Output of a DFT surrogate for known or invented materials (not calculations).

Co4InTi5 [P4/mmm]
functional: ML-r2SCAN meta-GGA
daylight through a 10 nm film: 20 %

AuB2Co8Ni10Pt2 [Fddd]
functional: ML-r2SCAN meta-GGA
daylight through a 10 nm film: 19 %

Fe2Co4In3 [I4mm]
functional: ML-r2SCAN meta-GGA
daylight through a 10 nm film: 25 %

Al4ScV [F-43m]
functional: ML-r2SCAN meta-GGA
daylight through a 10 nm film: 13 %

MgTiZr [P4/nmm]
functional: ML-r2SCAN meta-GGA
daylight through a 10 nm film: 19 %

SmCo3B2 [P6/mmm]
functional: ML-r2SCAN meta-GGA
daylight through a 10 nm film: 24 %

B2BaDyPt8 [P6/mmm]
functional: ML-r2SCAN meta-GGA
daylight through a 10 nm film: 22 %

Ca20Sb5As5Au2 [C2221]
functional: ML-r2SCAN meta-GGA
daylight through a 10 nm film: 54 %